Learned estimates of DFT results for known or invented materials (not first-principles results).

When a CrCl3(0001)/Ni2Ge(001) junction, coincidence cell 3 is calculated with ML-r2SCAN+rVV10 (remark: this method failed a lab check), the W_sep is 0.5 J m⁻².
We ran ML-r2SCAN on a learned potential's paths on Ga vacancy diffusion in Nb4CrGa3 (No. 140) (path: the easiest) and found that its migration barrier is 1.2 eV.
We ran ML-HSE06 + spin-orbit coupling on GaAs/GaP0.9375Sb0.0625 on GaP(001) (remark: this method failed a lab check) and found that its ΔE_c (GaP0.9375Sb0.0625 relative to GaAs) is 0.0 eV.
We ran ML-r2SCAN meta-GGA on AlSiOxNy glass (Al:Si = 72:28, O:N = 91:9) (remark: a learned potential made the glass) and found that its energy of formation per atom is -2.9 eV per atom.
When the interface of AlGaSb (50% Al) with InAlAs (62.5% In), coherently strained to (001)-oriented GaAs is calculated with ML-HSE06 + spin-orbit coupling (remark: this method failed a lab check), the ΔE_c (In0.625Al0.375As relative to Al0.5Ga0.5Sb) is -0.1 eV.
When Sc3Te4 (No. 2) is calculated with ML-r2SCAN meta-GGA, the formation energy per atom is -1.4 eV per atom.
When a Mg dopant on a Nd site (Mg(Nd)) in CsNdO2 (No. 194) is calculated with ML-HSE06 hybrid DFT (remark: further charges may be stable; 4f levels left out), the (0/+) level relative to the valence band maximum is 0.8 eV.
We ran ML-r2SCAN meta-GGA on a (101) slab of NaCrP2S6 (No. 43) and found that its surface energy is 0.3 J m⁻².
When the interface of CdMgS (31.25% Cd) with In0.375Ga0.625As0.125P0.875, coherently strained to (110)-oriented Ge is calculated with ML-HSE06 + spin-orbit coupling (remark: this method failed a lab check), the ΔE_c (In0.375Ga0.625As0.125P0.875 relative to Cd0.3125Mg0.6875S) is 0.0 eV.
When Zr2IrPd (No. 26) is calculated with ML-r2SCAN meta-GGA, the shear modulus is 40 GPa.
When N on Al's site in ScAl3N4 (Cm) is calculated with ML-HSE06 hybrid DFT (remark: further charges may be stable), the (0/+) level relative to the valence band maximum is 1.9 eV.
When non-crystalline Ni0.53Cu0.36Zr0.03B0.08 is calculated with ML-r2SCAN meta-GGA (remark: a learned potential made the glass), the mass per unit volume is 8.7 g/cc.
When Zr3In17C3 (No. 19) is calculated with ML-r2SCAN meta-GGA, the plasma frequency ω_p is 3.2 eV.
When non-crystalline Co0.44Fe0.41Al0.07B0.08 is calculated with ML-r2SCAN meta-GGA (remark: a learned potential made the glass), the mass per unit volume is 7.7 g/cc.
We ran ML-DFT-LDA on a (001) slab of Li8Hf7N12 (No. 12) and found that its IP is 2.3 eV.
When largely disordered CuTi in contact with a-HfO2 is calculated with ML-r2SCAN meta-GGA (remark: a learned potential made the glass; this method failed a lab check), the eWF is 3.7 eV.
When the (001) surface of TiAl4Bi2O11 (Cmcm) is calculated with ML-r2SCAN+rVV10, the IP is 5.5 eV.
When K2Cr2SnS6 (C2/m) is calculated with ML-r2SCAN meta-GGA, the formation energy per atom is -1.1 eV per atom.
When 1L GaTe on an In(101) electrode is calculated with ML-r2SCAN+rVV10, the unrelaxed W_sep is 0.3 J m⁻².
We ran ML-r2SCAN+rVV10 on GdPb2Te4 (I-42d) and found that its incompressibility is 40 GPa.
We ran ML-r2SCAN meta-GGA on Ti4Te3 (No. 166) and found that its formation energy per atom is -0.6 eV per atom.
When Nd2Ni2In (No. 127) is calculated with ML-r2SCAN meta-GGA, the incompressibility is 77 GPa.
When MgSc2TeO6 (No. 15) (absolute temperature 300 K) is calculated with ML-r2SCAN meta-GGA, the lattice thermal conductivity κ_pure of isotopically pure material is 6 W m⁻¹ K⁻¹.
When Li2TlGaSe4 (P21) is calculated with ML-r2SCAN+rVV10, the shear modulus is 14 GPa.